Estimated by a model fitted to DFT

We ran ML-r2SCAN+rVV10 on Pm-3m LaPb3(110) on R-3c RhF3(10-14) (remark: this method failed a lab check: work of separation) and found that its work of separation W_sep is 4.21 J/m².
When fluorite-type praseodymium dihydride (111)/orthorhombic LaRh(010) is calculated with ML-r2SCAN+rVV10, the work of separation W_sep is 1.07 J/m².
We ran ML-r2SCAN+rVV10 on rhombohedral nickel(II) sulfide (11-20)/tetragonal tin(100) and found that its work of separation W_sep is 1.15 J/m².
We ran ML-r2SCAN+rVV10 on bcc lithium(110)/cubic TmAu(111) and found that its work of separation W_sep is 1.67 J/m².
When rhombohedral RbDyO2(0001)/orthorhombic SrCaSn(100) is calculated with ML-r2SCAN+rVV10, the work of separation W_sep is 0.67 J/m².
When Pm-3m MgAu(111) on P-3m1 MgBr2(0001) is calculated with ML-r2SCAN+rVV10 (remark: this method failed a lab check: work of separation), the work of separation W_sep is 0.29 J/m².
When cubic LaRu2(110)/cubic lanthanum oxide (110) is calculated with ML-r2SCAN+rVV10 (remark: this method failed a lab check: work of separation), the work of separation W_sep is 1.43 J/m².
When D0a TaNi3(010)/antiperovskite Na3OCl(110) is calculated with ML-r2SCAN+rVV10 (remark: this method failed a lab check: work of separation), the work of separation W_sep is 1.49 J/m².